Compound	Space group	Case	Functional	Remark	Result
rhombohedral BrNa₃Te₂	R3̄c	interstitial Ru (Ruᵢ)	an ML model of the study of a defect (r²SCAN+rVV10, against HSE06's band edges)	further charges may be stable	mid-gap defect formation energy in the most favourable chemical-potential limit 2.81 eV
cubic MnS₄Y₂	Fd3̄m	vacant Y site (Va_Y), growth conditions most conducive to defect formation	ML-r²SCAN+rVV10 with HSE06 band edges	further charges may be stable	defect formation enthalpy with the Fermi energy at midgap 2.84 eV
triclinic C₂O₆RbSc	P1	vacant O site (Va_O), growth conditions most conducive to defect formation	ML-r²SCAN with HSE06 band edges	further charges may be stable	defect formation enthalpy with the Fermi energy at midgap 1.96 eV
monoclinic lanthanum orthoantimonate (LaSbO₄)	P2₁/c	La-site Ca (Ca_La), growth conditions most conducive to defect formation	ML-r²SCAN with HSE06 band edges	further charges may be stable	defect formation enthalpy with the Fermi energy at midgap 0.60 eV
triclinic CuInO₁₄Ta₂W₂	P1̄	interstitial S (Sᵢ)	an ML model of the study of a defect (r²SCAN, against HSE06's band edges)	further charges may be stable	mid-gap defect formation energy in the most favourable chemical-potential limit 1.18 eV
monoclinic arsenic(III) sulfide (As₂S₃)	P2₁/c	S-site P (P_S), growth conditions most conducive to defect formation	ML-r²SCAN+rVV10 with HSE06 band edges	further charges may be stable	defect formation enthalpy with the Fermi energy at midgap 1.58 eV
Ca4SeS3	R3m	interstitial Se, in the growth that favours it most	ML-r²SCAN with HSE06 band edges	further charges may be stable	defect formation enthalpy with the Fermi energy at midgap 1.22 eV
orthorhombic gallium tantalate (GaTaO₄)	Pnc2	Ga-site Mo (Mo_Ga)	an ML model of the study of a defect (r²SCAN, against HSE06's band edges)	further charges may be stable	mid-gap defect formation energy in the most favourable chemical-potential limit -0.44 eV
orthorhombic La₃O₇Ta	Cmcm	La-site Sr (Sr_La)	an ML model of the study of a defect (r²SCAN, against HSE06's band edges, with one trapped carrier's self-interaction removed)	further charges may be stable	mid-gap defect formation energy in the most favourable chemical-potential limit -0.36 eV
rhombohedral In₇O₁₂Y	R3m	vacant O site (Va_O), growth conditions most conducive to defect formation	ML-r²SCAN with HSE06 band edges	further charges may be stable	defect formation enthalpy with the Fermi energy at midgap -1.50 eV
ThCl4	I41/amd	S on Cl's site, in the growth that favours it most	ML-r²SCAN+rVV10 with HSE06 band edges	further charges may be stable	defect formation enthalpy with the Fermi energy at midgap 0.97 eV
monoclinic ScSe₂	C2/m	interstitial Co (Coᵢ)	an ML model of the study of a defect (r²SCAN, against HSE06's band edges)	further charges may be stable	mid-gap defect formation energy in the most favourable chemical-potential limit 1.08 eV
Ga7BN8	Cm	Mg on Ga's site, in the growth that favours it most	ML-r²SCAN with HSE06 band edges	further charges may be stable	defect formation enthalpy with the Fermi energy at midgap 0.52 eV
monoclinic HoO₁₂TaV₂Y₂	Cm	vanadium-site S (S_V)	an ML model of the study of a defect (r²SCAN, against HSE06's band edges)	further charges may be stable	mid-gap defect formation energy in the most favourable chemical-potential limit 0.43 eV
WS2	P63/mmc	P on S's site, in the growth that favours it most	ML-r²SCAN+rVV10 with HSE06 band edges	further charges may be stable	defect formation enthalpy with the Fermi energy at midgap 0.45 eV
Sr2Zn3CdSn6P12	I-4	interstitial H	an ML model of the study of a defect (r²SCAN, against HSE06's band edges)	further charges may be stable	mid-gap defect formation energy in the most favourable chemical-potential limit 0.93 eV
trigonal Li₂NaSb₂Y	P3̄m1	Y-site vanadium	an ML model of the study of a defect (r²SCAN, against HSE06's band edges)	further charges may be stable	mid-gap defect formation energy in the most favourable chemical-potential limit 0.81 eV
triclinic Hf₃O₁₂SnSr₄	P1̄	Sr-site La (La_Sr), growth conditions most conducive to defect formation	ML-r²SCAN with HSE06 band edges	further charges may be stable	defect formation enthalpy with the Fermi energy at midgap -0.33 eV
trigonal Mg₂Sb₂Zn	P3m1	Sb self-interstitial (Sbᵢ), growth conditions most conducive to defect formation	ML-r²SCAN with HSE06 band edges	further charges may be stable	defect formation enthalpy with the Fermi energy at midgap 2.01 eV
Ba2HfGeO6	P4mm	S on O's site, in the growth that favours it most	ML-r²SCAN with HSE06 band edges	further charges may be stable	defect formation enthalpy with the Fermi energy at midgap 2.82 eV
tetragonal La₂O₅PtRa	P4/mbm	La-on-Pt antisite (La_Pt), growth conditions most conducive to defect formation	ML-r²SCAN with HSE06 band edges	further charges may be stable	defect formation enthalpy with the Fermi energy at midgap 2.90 eV
SrAg2SiSe4	I222	interstitial H	an ML model of the study of a defect (r²SCAN+rVV10, against HSE06's band edges)	further charges may be stable	mid-gap defect formation energy in the most favourable chemical-potential limit 0.98 eV
orthorhombic Be₄PoTe₃	Pmn2₁	interstitial H (Hᵢ)	an ML model of the study of a defect (r²SCAN, against HSE06's band edges)	further charges may be stable	mid-gap defect formation energy in the most favourable chemical-potential limit 1.35 eV
orthorhombic As₃Ga₅S₃	Pmm2	S-site Cl (Cl_S), growth conditions most conducive to defect formation	ML-r²SCAN with HSE06 band edges	further charges may be stable	defect formation enthalpy with the Fermi energy at midgap 0.42 eV